Output of a DFT surrogate for possibly hypothetical materials (not calculations)

At the ML-DFT (r2SCAN) level, Cu4YLa3 (#123) shows a max. atomic moment of 0.132 μ_B.
According to ML-DFT (r2SCAN), AlLaCa2Te4 (#65) has a crystal density of 4.78 g/cm^3.
According to ML-DFT (r2SCAN), TaK3O4 (#44) has a maximum energy harvesting figure of merit of 7.41 GPa.
At the ML-DFT (r2SCAN) level, Zr2Mn2C3 (C2/m) shows a crystal density of 6.42 g/cm^3.